Predictions of a model fitted to DFT for real and hypothetical materials (not first-principles results)

Compound; Space group; Case; Theory; Remark; Result
tetragonal SnNb2O6 (tin niobium oxide); P42/mnm; (100) surface plane; ML-r2SCAN+U; -; surface formation energy 0.45 J m⁻²
trigonal ordered ZrTiAl0.5In0.5C; P3m1; -; ML-r2SCAN; -; Drude plasma frequency 3.40 eV
ZnSSe (Se fraction 0.5625)/Ge on a (001) GaAs substrate; -; -; ML-HSE06 + SOC; this method failed a lab check; hole barrier from ZnS0.4375Se0.5625 into Ge -1.65 eV
orthorhombic SrMg2O3 (strontium magnesium oxide); Cmc21; -; ML-HSE06; -; formation energy -2.70 eV per atom
orthorhombic Y14Sn5Hf2N12 (yttrium tin hafnium nitride); Pmma; -; ML-r2SCAN; -; estimated bandgap 0.00 eV
TiAuGaGe; Pmmm; -; ML-r2SCAN; -; modulus of rigidity (G) 37.7 GPa
SrNi(SO4)2; R-3; -; ML-r2SCAN+U; -; hole mass 5.2 m_0
Nb14.8Y12.17Hf4.93Zr0.99O67.11 glass; -; -; ML-r2SCAN+rVV10; a learned potential made the glass; per-atom formation energy -3.40 eV per atom